{"compound": "monoclinic Ni₄La₁₁Ge₆", "space_group": "C2/m, no. 12", "method": "ML-DFT (r2SCAN)", "reflectance at 650 nm [%]": 50.3}
{"compound": "orthorhombic Ag₆Pt₆Sr", "space_group": "Immm, no. 71", "method": "ML-DFT (r2SCAN)", "reflectance at 650 nm [%]": 61.0}
{"compound": "monoclinic AuGeS₃", "space_group": "C2/m, no. 12", "method": "ML-r²SCAN+rVV10", "reflectance at 650 nm [%]": 27.4}
{"compound": "orthorhombic Au₆Mg₅Ca", "space_group": "Immm, no. 71", "method": "ML-DFT (r2SCAN)", "reflectance at 650 nm [%]": 84.5}
{"compound": "BiNb3Ir4", "space_group": "P4/mmm", "method": "ML-DFT (r2SCAN)", "reflectance at 650 nm [%]": 54.8}
{"compound": "trigonal NiGa₃NbSe₃S₇", "space_group": "P3m1, no. 156", "method": "ML-r²SCAN+rVV10", "reflectance at 650 nm [%]": 27.5}
{"compound": "Sr4CSb2", "space_group": "I4/mmm", "method": "ML-r²SCAN+rVV10", "reflectance at 650 nm [%]": 25.0}
{"compound": "TbPdSn", "space_group": "Pnma", "method": "ML-DFT (r2SCAN)", "reflectance at 650 nm [%]": 47.7}